Neural-network predictions for known or invented materials.

ML-r2SCAN+rVV10 with HSE06 band edges gives single-layer WSi2N4 supported on Au(110) (remark: this method failed a lab check) an electron injection barrier of 1.3 eV.

ML-r2SCAN+rVV10 with HSE06 band edges gives single-layer MoSSe (S side down) supported on VN(100) (remark: this method failed a lab check) an electron injection barrier of 0.2 eV.

ML-r2SCAN+rVV10 with HSE06 band edges gives single-layer GeS supported on Cu(110) (remark: this method failed a lab check) an electron injection barrier of 0.9 eV.

ML-r2SCAN+rVV10 with HSE06 band edges predicts that single-layer SnO supported on CoSi2(111) (remark: this method failed a lab check) has an electron injection barrier of 1.6 eV.